Output of a DFT surrogate for materials that may not exist (not first-principles results)

ScGeMoO6 in P2_12_12_1, orthorhombic was studied in ML-r²SCAN+U shifted to the HSE06 gap, where its direct-transition absorption onset at α = 1 × 10⁴ cm⁻¹ equals 2.20 eV.
Within ML-r²SCAN shifted to the HSE06 gap with spin–orbit coupling, PbCa5Cl12 in C2/m, monoclinic is found to have a direct-transition absorption onset at α = 1 × 10⁴ cm⁻¹ of 4.89 eV.
Within ML-r²SCAN+rVV10 shifted to the HSE06 gap, SnZnRb2S4 in I-42m, tetragonal is found to have a direct-transition absorption onset at α = 1 × 10⁴ cm⁻¹ of 3.59 eV.
Within ML-r²SCAN+rVV10 shifted to the HSE06 gap, Pa(OH)5·H2O in Cm, monoclinic is found to have a direct-transition absorption onset at α = 1 × 10⁴ cm⁻¹ of 5.53 eV.
Within ML-r²SCAN shifted to the HSE06 gap, Mg2Ba2ClF7 in P2_1/m, monoclinic is found to have a direct-transition absorption onset at α = 1 × 10⁴ cm⁻¹ of 8.18 eV.
TlMn3Li2As3O12 in C2/c, monoclinic was studied in ML-r²SCAN+U shifted to the HSE06 gap, where its direct-transition absorption onset at α = 1 × 10⁴ cm⁻¹ equals 3.82 eV.
Re14Zn2SeO50 in P1, triclinic was studied in ML-r²SCAN+rVV10 shifted to the HSE06 gap, where its direct-transition absorption onset at α = 1 × 10⁴ cm⁻¹ equals 3.79 eV.
PaLaSr2S6 in R3, rhombohedral was studied in ML-r²SCAN+rVV10 shifted to the HSE06 gap, where its direct-transition absorption onset at α = 1 × 10⁴ cm⁻¹ equals 3.52 eV.
Within ML-r²SCAN shifted to the HSE06 gap with spin–orbit coupling, Ba3P6O6N8 in P-3, trigonal is found to have a direct-transition absorption onset at α = 1 × 10⁴ cm⁻¹ of 6.20 eV.
Within ML-r²SCAN+U shifted to the HSE06 gap, V2NbSe3 in P6_3mc, hexagonal is found to have a direct-transition absorption onset at α = 1 × 10⁴ cm⁻¹ of 1.16 eV.
Bi5AgAs4O18 in Cm, monoclinic was studied in ML-r²SCAN shifted to the HSE06 gap with spin–orbit coupling, where its direct-transition absorption onset at α = 1 × 10⁴ cm⁻¹ equals 3.76 eV.
C19H24Br2N2O9 in P1 was studied in ML-r²SCAN+rVV10 shifted to the HSE06 gap, where its direct-transition absorption onset at α = 1 × 10⁴ cm⁻¹ equals 4.02 eV.